Estimated by a model fitted to DFT

Crystal & System & Theory & Charge-conserving binding energy for Te_O(0) + Mn_i(0) → Te_O–Mn_i(0) [eV] \\
\hline
Hf0.5Zr0.5O2 in hafnia's polar orthorhombic form, with Hf and Zr in alternate (001) planes & one Te atom in place of a host O atom directly beside Mn at an interstitial site & estimated HSE06 & 0.49 \\